{"formula": "ZrSe2 monolayer supported on CuZn(110)", "xc": "ML-r2SCAN+rVV10 with HSE06 band edges", "remark": "this method failed a lab check", "φBn [eV]": 0.24}